| Compound | Space group | System | Functional | Surface energy [J/m²] |
|---|---|---|---|---|
| orthorhombic GeRu2O7 | C2221 | (111) face | ML-r²SCAN+rVV10 | 1.26 |